ZrSiS contact to single-layer MoSe₂
functional: ML-r2SCAN+rVV10 with HSE06 band edges
remark: this method failed a lab check
barrier height Φ_Bn: 1.06 eV

Ru(101̄0) contact to single-layer Bi₂Te₃
functional: ML-r2SCAN+rVV10 with HSE06 band edges
remark: this method failed a lab check
barrier height Φ_Bn: -0.52 eV

monolayer h-BN on TiS2
functional: ML-r2SCAN+rVV10 with HSE06 band edges
remark: this method failed a lab check
barrier height Φ_Bn: 3.99 eV

Ag(110) contact to single-layer h-BN
functional: ML-r2SCAN+rVV10 with HSE06 band edges
remark: this method failed a lab check
barrier height Φ_Bn: 2.31 eV

Mo(110) contact to single-layer SnS₂
functional: ML-r2SCAN+rVV10 with HSE06 band edges
remark: this method failed a lab check
barrier height Φ_Bn: 0.98 eV

monolayer ZrS2 on In(001)
functional: ML-r2SCAN+rVV10 with HSE06 band edges
remark: this method failed a lab check
barrier height Φ_Bn: 0.31 eV

monolayer WSSe (S side down) on Ir(111)
functional: ML-r2SCAN+rVV10 with HSE06 band edges
remark: this method failed a lab check
barrier height Φ_Bn: 0.75 eV

Mo(110) contact to single-layer BiOCl
functional: ML-r2SCAN+rVV10 with HSE06 band edges
remark: this method failed a lab check
barrier height Φ_Bn: -0.43 eV

W(110) contact to single-layer MoS₂
functional: ML-r2SCAN+rVV10 with HSE06 band edges
remark: this method failed a lab check
barrier height Φ_Bn: 0.79 eV

Cd(101̄0) contact to single-layer BiOI
functional: ML-r2SCAN+rVV10 with HSE06 band edges
remark: this method failed a lab check
barrier height Φ_Bn: -0.42 eV

Zn(0001) contact to single-layer antimonene
functional: ML-r2SCAN+rVV10 with HSE06 band edges
remark: this method failed a lab check
barrier height Φ_Bn: 0.71 eV

Ag(111) contact to single-layer PdS₂
functional: ML-r2SCAN+rVV10 with HSE06 band edges
remark: this method failed a lab check
barrier height Φ_Bn: 0.44 eV

NiAl(110) contact to single-layer GaSe
functional: ML-r2SCAN+rVV10 with HSE06 band edges
remark: this method failed a lab check
barrier height Φ_Bn: 1.03 eV

monolayer BiOCl on Pd(110)
functional: ML-r2SCAN+rVV10 with HSE06 band edges
remark: this method failed a lab check
barrier height Φ_Bn: 0.01 eV

Tl(101̄0) contact to single-layer PbI₂
functional: ML-r2SCAN+rVV10 with HSE06 band edges
remark: this method failed a lab check
barrier height Φ_Bn: -0.39 eV

monolayer MoSe2 on ZrC(100)
functional: ML-r2SCAN+rVV10 with HSE06 band edges
remark: this method failed a lab check
barrier height Φ_Bn: 0.34 eV